{"compound": "Ba3P2Se8", "space_group": "P21/c", "system": "N on Se's site, in the growth that favours it most", "method": "ML-r2SCAN+rVV10 with HSE06 band edges", "remark": "further charges may be stable", "formation energy with Fermi level at valence band top (charge +2) [eV]": 2.6}
{"compound": "Sn2SiS4", "space_group": "P21/c", "system": "Sn on Si's site, in the growth that favours it most", "method": "ML-r2SCAN+rVV10 with HSE06 band edges", "remark": "further charges may be stable", "formation energy with Fermi level at valence band top (charge +2) [eV]": 0.4}
{"compound": "BeSiAs2", "space_group": "I-42d", "system": "silicon on the arsenic site, in the growth regime where the defect forms most readily", "method": "ML-r2SCAN with HSE06 band edges", "remark": "further charges may be stable", "formation energy with Fermi level at valence band top (charge +2) [eV]": 2.3}
{"compound": "In3BO6", "space_group": "Ia-3", "system": "interstitial In, in the growth that favours it most", "method": "ML-r2SCAN with HSE06 band edges", "remark": "further charges may be stable", "formation energy with Fermi level at valence band top (charge +2) [eV]": -1.4}